Surrogate-model predictions

ML-r²SCAN+rVV10 predicts that bcc tantalum(110)/orthorhombic barium carbonate (001) (remark: this method failed a lab check: work of separation) has a work of separation per unit area of 0.57 J/m2.

ML-r²SCAN+rVV10 gives I41/amd WB(001) on I4/mcm Ta2Ni(101) a work of separation per unit area of 5.08 J/m2.

ML-r²SCAN+rVV10 predicts that rock-salt potassium iodide (100)/tetragonal calcium peroxide (001) has a work of separation per unit area of 0.26 J/m2.

ML-r²SCAN+rVV10 predicts that tetragonal NbPd3(001)/rhombohedral magnesium titanate (10-14) (remark: this method failed a lab check: work of separation) has a work of separation per unit area of 1.84 J/m2.